These calculated values have been blurred a little, so none is exact

With approximate HSE06, we obtain for a single O vacancy and one N atom in place of a host O atom side by side in crystalline InGaZnO4, with Ga and Zn ordered in rows a transition level below conduction band (+1/-1) of 0.14 eV.
With approximate HSE06, we obtain for the Be_B-V_B complex in h-BN (remark: Be_B–v_B(-3) may not be converged; Be_B–v_B can rearrange into a lower defect) a distance of the -2/-3 level below the conduction band of 0.89 eV.